According to ML-r2SCAN, trigonal ordered Hf0.5Zr0.5Zn [P3m1] has an interband imaginary permittivity ε″ at 1.25 eV of 29.8.